Estimates, from a fitted model

Columns: ML-estimated band gap [eV]; ML-estimated ΔH_f [eV/atom]
Br2C6N2S5 = 2.6 0.27
tetragonal Li0.8Ag0.2AlSe2 [I-42d, No. 122] = 3.4 -1.2
Be0.97Cd0.03Se = 4.0 -0.9
Sr2Fe0.47Ni0.5Te0.9212Mo0.0188O6 = 2.9 -2.3
hexagonal LaH0.98Br2F0.02 [P63/mmc, No. 194] = 5.1 -1.9
monoclinic MgNd2O6Zr [P21/c, No. 14] = 5.1 -3.7
HCrAsO4 = 3.0 -1.7
Li0.99K0.01H2IO = 4.9 -1.2